Machine-learning estimates, not calculations

formula & functional & remark & work of separation [J/m²] \\
\hline
film of InTe(111) on AgAlTe$_{2}$(110) & estimated r²SCAN+rVV10 & this method failed a lab check: work of separation & 0.5 \\
film of MoGe$_{2}$(100) on Sr(10$\bar{1}$0) & estimated r²SCAN+rVV10 & - & 2.1 \\
film of YbHg(111) on Ti$_{2}$O$_{3}$(11$\bar{2}$0) & estimated r²SCAN+rVV10 & - & 1.5 \\
film of A15 W(111) on ZrTe$_{2}$(0001) & estimated r²SCAN+rVV10 & - & 2.2 \\